Neural-network predictions for materials that may not exist (not calculations)

- Tm$_{3}$InC (Pm$\bar{3}$m): ML-PBEsol+SOC room-temperature resistivity 51 μΩ cm
- SmZn$_{2}$Co$_{4}$ (Immm): ML-r2SCAN meta-GGA room-temperature resistivity 24.2 μΩ cm